formula & space group & system & theory & remark & result \\
\hline
Ni$_{9}$ZnGa$_{2}$ & P4/mmm & (110) facet & ML-RPBE & - & DFT-RPBE adsorption energy E$_{ads}$ of O 0.12 eV \\
Sr$_{3}$As$_{3}$N$_{7}$ & P2/c & - & ML-r2SCAN & without LO-TO splitting & maximum zone-center phonon frequency (no LO-TO splitting) 963 cm⁻¹ \\